Predictions of a model fitted to DFT for materials that may not exist.

1. Ti2CCl2/WSSe monolayer (Se side down): ML-r2SCAN+rVV10 with HSE06 band edges (remark: this method failed a lab check) electron barrier 1.45 eV
2. monolayer h-BN on ZrTe2: ML-r2SCAN+rVV10 with HSE06 band edges (remark: this method failed a lab check) electron barrier 3.85 eV
3. monolayer WSi2N4 on Ti2CCl2: ML-r2SCAN+rVV10 with HSE06 band edges (remark: this method failed a lab check) electron barrier 2.00 eV
4. Sb(0001)/MoSi2N4 monolayer: ML-r2SCAN+rVV10 with HSE06 band edges (remark: this method failed a lab check) electron barrier 0.59 eV
5. NiSi2(110)/WSe2 monolayer: ML-r2SCAN+rVV10 with HSE06 band edges (remark: this method failed a lab check) electron barrier 1.22 eV
6. TiSe2/ZrS2 monolayer: ML-r2SCAN+rVV10 with HSE06 band edges (remark: this method failed a lab check) electron barrier 0.48 eV
7. ZrSiSe/MoS2 monolayer: ML-r2SCAN+rVV10 with HSE06 band edges (remark: this method failed a lab check) electron barrier 0.81 eV
8. Ni(111)/GaTe monolayer: ML-r2SCAN+rVV10 with HSE06 band edges (remark: this method failed a lab check) electron barrier 0.70 eV